Task: estimate the ML-r2SCAN meta-GGA result for BaPd₂Sb₃ (space group P6/mmm).
Answer: C11 101 GPa

Task: estimate the ML-r2SCAN meta-GGA result for Sc9NiAuS7 (space group P4/mmm).
Answer: C11 184 GPa

Task: estimate the ML-r2SCAN+rVV10 result for Mo₆Ta₅V (space group Immm).
Answer: C11 376 GPa

Task: estimate the ML-r2SCAN meta-GGA result for TlTi2O2 (space group I4/mmm).
Answer: C11 219 GPa

Q: What does ML-r2SCAN meta-GGA give for CaPRhSr (space group Amm2)?
A: The C11 is 91 GPa.

Task: estimate the ML-r2SCAN meta-GGA result for Ba₂O₆OsSr (space group Fm3̄m).
Answer: C11 207 GPa

Task: estimate the ML-r2SCAN+U result for CdCl₃Na (space group Pnma).
Answer: C11 42 GPa

Task: estimate the ML-r2SCAN+rVV10 result for Bi₃Ca₅ (space group P6₃/mcm).
Answer: C11 82 GPa

Task: estimate the ML-r2SCAN meta-GGA result for AuN₄Ti₅ (space group R3̄m).
Answer: C11 428 GPa

Task: estimate the ML-r2SCAN+U result for F₇MgRb₂Tl (space group Imma).
Answer: C11 86 GPa

Q: What does ML-r2SCAN meta-GGA give for Ga₂In₂Sr₃ (space group C2/m)?
A: The C11 is 59 GPa.

Q: What does ML-r2SCAN+U give for FeGePtO6 (space group P-31c)?
A: The C11 is 366 GPa.